A fitted model's guesses for known or invented materials (not calculations):

compound; space group; functional; magnetization [T]
Fe4NiB; Cmcm; ML-r2SCAN meta-GGA; 2.009
La₃Zr₄Mn₂Se₄S₈; No. 8; ML-r2SCAN meta-GGA; 0.008